Estimated by a model fitted to DFT

a Ge4As2Te7 (0001) [R-3m]/Ca3V2O8 (100) [C2/m] stack was studied in ML-r2SCAN+rVV10, where its work of separation equals 0.37 J/m^2.

a Sb2Te (0001) [P-3m1]/In2Ge2O7 (010) [C2/m] stack was studied in ML-r2SCAN+rVV10 (remark: this method failed a lab check: work of separation), where its work of separation equals 0.59 J/m^2.

Within ML-r2SCAN+rVV10, a LaInO3 (110) [Pnma]/AgAlS2 (103) [I-42d] stack is found to have a work of separation of 1.46 J/m^2.

a LaRu2 (100) [Fd-3m]/Pt2Si (112) [I4/mmm] stack was studied in ML-r2SCAN+rVV10, where its work of separation equals 3.24 J/m^2.

Within ML-r2SCAN+rVV10, Pbcn V2C(110) on P3121 GaAsO4(01-12) (remark: this method failed a lab check: work of separation) is found to have a work of separation of 3.68 J/m^2.

Within ML-r2SCAN+rVV10, a Pd5B2 (100) [C2/c]/Y3Ge4 (001) [Cmcm] stack is found to have a work of separation of 3.14 J/m^2.

Within ML-r2SCAN+rVV10, Fm-3m PaN(100) on I41/amd GdVO4(110) (remark: this method failed a lab check: work of separation) is found to have a work of separation of 1.9 J/m^2.

Pm-3m Ni3Si(110) on P2/c InNbO4(010) was studied in ML-r2SCAN+rVV10 (remark: this method failed a lab check: work of separation), where its work of separation equals 2.02 J/m^2.